Neural-network predictions for real and hypothetical materials (not simulated directly).

1. Sr4Zr3O10 in I4/mmm: ML-DFT-r2SCAN electronic permittivity 4.03
2. Pd2In3 in #166: ML-DFT-r2SCAN formation energy -0.49 eV per atom